Estimated by a model fitted to DFT

beta-Si₃N₄ (P6₃/m), C incorporated on the Si sublattice paired with Sr incorporated on the Si sublattice; surrogate HSE; binding energy of the complex for Fermi level at the valence band maximum (positive = bound) 1.74 eV
wurtzite BeO, B incorporated on the Be sublattice paired with Ta incorporated on the Be sublattice; surrogate HSE (remark: shallow levels aren't counted); transition level ε(2+/3+) measured from the VBM 3.36 eV
m-HfO₂, Be incorporated on the Hf sublattice paired with Li incorporated on the Hf sublattice; surrogate HSE (remark: shallow levels aren't counted); transition level ε(5-/3-) measured from the VBM 2.58 eV
ordered zinc blende SiGe, La hopping between interstitial positions, q = +3; ML-predicted HSE; migration barrier 1.56 eV
2H-WS₂ (P6₃/mmc), Sn incorporated on the W sublattice paired with a vanadium interstitial defect; ML-estimated HSE (remark: shallow levels aren't counted); transition level ε(-/0) measured from the VBM 1.48 eV
4H-SiC (P6₃mc), Cl incorporated on the C sublattice paired with Ta incorporated on the Si sublattice; estimated HSE (remark: shallow levels aren't counted); transition level ε(2+/3+) measured from the VBM 1.13 eV
magnesium oxide (MgO), Ga incorporated on the Mg sublattice paired with a Co interstitial defect; estimated HSE; binding energy of the complex for Ga_Mg (q = 0) + Coᵢ (q = 0) → (Ga_Mg-Coᵢ) (q = 0) (positive = bound) 1.2 eV
indium phosphide (InP), Ti hopping between interstitial positions, q = 0; ML-estimated HSE; migration barrier 1.15 eV
α-Al2O3 (R-3c), B on Al's site next to Be on Al's site; surrogate HSE; binding energy of the complex for neutral pair from neutral constituents (positive = bound) 0.67 eV
zircon-type ZrSiO₄, Pd hopping between interstitial positions, q = +1; surrogate r²SCAN; migration barrier 0.39 eV
C (Fd3̄m), substitutional K atom paired with a substitutional S atom; estimated HSE; binding energy of the complex for K_C (q = -2) + S_C (q = +1) → (K_C-S_C) (q = -1) (positive = bound) 5.61 eV
wurtzite GaN (P63mc), Li on Ga's site next to a vacancy of Ga; ML-HSE (remark: shallow levels aren't counted); transition level ε(0/+) measured down from the CBM 2.48 eV
monoclinic ZrO₂ (P2₁/c), C incorporated on the O sublattice paired with Mn incorporated on the Zr sublattice; ML-predicted HSE; binding energy of the complex for C_O (q = +6) + Mn_Zr (q = -1) → (C_O-Mn_Zr) (q = +5) (positive = bound) 2.35 eV
GeO2 (P42/mnm), C migration by the interstitial mechanism, rutile, charge 0; estimated r²SCAN; migration barrier 1.71 eV
rutile TiO2 (P42/mnm), Ag on Ti's site next to Sc on Ti's site; estimated HSE; binding energy of the complex for Ag_Ti (q = +1) + Sc_Ti (q = -1) → (Ag_Ti-Sc_Ti) (q = 0) (positive = bound) 0.34 eV
hafnium zirconium oxide (HfZrO₄) (Pc), Ta incorporated on the Zr sublattice paired with a Na interstitial defect, ordered alloy structure; ML-estimated HSE (remark: shallow levels aren't counted); transition level ε(0/+) measured from the VBM 4.83 eV
CaF2 (Fm-3m), As migration by the interstitial mechanism, fluorite-type, charge +3; surrogate r²SCAN; migration barrier 1.89 eV
cadmium telluride (CdTe), Zn incorporated on the Cd sublattice paired with a Be interstitial defect; estimated HSE; binding energy of the complex for Fermi level at the conduction band minimum (positive = bound) 0.15 eV
A-type La₂O₃, Be incorporated on the La sublattice paired with a Be interstitial defect; ML-HSE; binding energy of the complex for Be_La (q = -1) + Beᵢ (q = 0) → (Be_La-Beᵢ) (q = -1) (positive = bound) 0.98 eV
zinc oxide (ZnO), diffusion of Zn-site Lu via Zn vacancies, q = -1; ML-predicted HSE; migration barrier 1.38 eV
rhombohedral LiTaO₃, Lu hopping between interstitial positions, q = +3; estimated r²SCAN; migration barrier 3.12 eV
monoclinic Ga₂O₃, native Ga interstitial paired with a vanadium interstitial defect; ML-HSE; binding energy of the complex for Fermi level at the conduction band minimum (positive = bound) 1 eV
tetragonal SrTiO₃, Ta incorporated on the Sr sublattice paired with a Cl interstitial defect; ML-HSE (remark: shallow levels aren't counted); transition level ε(3+/4+) measured down from the CBM 1.76 eV
indium gallium zinc oxide (InGaZnO₄) (P2/m), Ca incorporated on the In sublattice paired with Mg incorporated on the Zn sublattice, ordered alloy structure; surrogate HSE; binding energy of the complex for Ca_In (q = 0) + Mg_Zn (q = 0) → (Ca_In-Mg_Zn) (q = 0) (positive = bound) -0.02 eV
alpha-quartz SiO₂, Lu incorporated on the Si sublattice paired with a F interstitial defect; ML-estimated HSE; binding energy of the complex for Lu_Si (q = -1) + Fᵢ (q = -1) → (Lu_Si-Fᵢ) (q = -2) (positive = bound) -0.22 eV
Si (Fd-3m), Pd migration by the interstitial mechanism, diamond-cubic, charge +1; ML-r²SCAN; migration barrier 0.24 eV
fluorite-type NiSi₂, diffusion of Si-site W via Si vacancies; estimated r²SCAN; migration barrier 1.95 eV
aluminum nitride (AlN), Hf incorporated on the Al sublattice paired with Re incorporated on the Al sublattice; ML-estimated HSE (remark: shallow levels aren't counted); transition level ε(+/2+) measured from the VBM 2.61 eV
CoSi2 (Fm-3m), Sn migration by the vacancy mechanism, fluorite-type, on Si's site, paired with a vacancy of Si; ML-r²SCAN; migration barrier 2.3 eV
2H-MoS2 (P63/mmc), Hf on Mo's site next to Ti on Mo's site; ML-estimated HSE (remark: shallow levels aren't counted); transition level ε(-/0) measured from the VBM 0.04 eV
hafnon (HfSiO₄), F incorporated on the O sublattice paired with Mg incorporated on the Hf sublattice; estimated HSE (remark: shallow levels aren't counted); transition level ε(-/+) measured from the VBM 0.64 eV
c-In₂O₃, Se incorporated on the O sublattice paired with an In monovacancy; ML-predicted HSE; binding energy of the complex for Fermi level at the conduction band minimum (positive = bound) 2.2 eV